formula & theory & remark & work of separation [J m⁻²] \\
\hline
Cu$_2$SnTe$_3$(010)/RbTmS$_2$(10$\bar{1}$4) junction & ML-r2SCAN+rVV10 & this method failed a lab check & 0.35 \\
P4mm PbTiO3(210) on R-3m KPrTe2(0001) & ML-r2SCAN+rVV10 & this method failed a lab check & 0.70 \\
P42/nmc ZrO2(100) on R-3m RbNdO2(0001) & ML-r2SCAN+rVV10 & this method failed a lab check & 0.27 \\
Fe(110)/ZnSb$_2$O$_6$(100) junction & ML-r2SCAN+rVV10 & this method failed a lab check & 3.07 \\
Ti$_2$GaN(0001)/LiO(11$\bar{2}$0) junction & ML-r2SCAN+rVV10 & this method failed a lab check & 6.96 \\
Fm-3m Pt(110) on R-3m Bi2Te3(0001), fit 2 & ML-r2SCAN+rVV10 & this method failed a lab check & 2.05 \\
ZnSe(111)B/NiAl(110) junction, fit 2 & ML-r2SCAN+rVV10 & this method failed a lab check & 1.31 \\
P2/c InNbO4(010) on P63/mmc Nb2GaC(0001), fit 2 & ML-r2SCAN+rVV10 & this method failed a lab check & 3.24 \\